ML-r2SCAN+rVV10 gives La2O3-Al2O3 glass (molar ratio 82:18) (remark: a learned potential made the glass) an E_form of -3.62 eV per atom. ML-hybrid DFT (HSE06) gives a tin-on-arsenic substitution (SnAs) in tantalum cobalt arsenide (Ta4Co5As5) (I-4) (remark: further charges may be stable) an acceptor ionization energy (0/−1) of 1.00 eV. ML-DFT (r2SCAN) gives the Sc-Zn-In compound Sc6Zn2In (P-6) a Drude plasma frequency of 1.88 eV. ML-DFT (r2SCAN) gives RbAgS (Pnma) a κL (avg., isotopically pure, 300 K, r2SCAN-BTE) of 0.79 W/(m K). ML-r2SCAN+rVV10 gives a (001)-oriented surface of ZnSb4S7 (P2_1/m) (from the bulk band edges) a VBM depth below vacuum of 5.76 eV. ML-DFT (r2SCAN) predicts that Ti3Mn2InSn3As (P4/mbm) has a modulus of rigidity of 50 GPa. ML-r2SCAN+rVV10 with HSE06 band edges predicts that a nickel(001)/calcium molybdate (112) (scheelite type) stack has an n-SBH of 0.74 eV. ML-DFT (r2SCAN) predicts that La2O3–SiO2 glass (58.7 mol% La2O3, 41.3 mol% SiO2) (remark: a learned potential made the glass) has a zero-frequency dielectric constant of 20.2.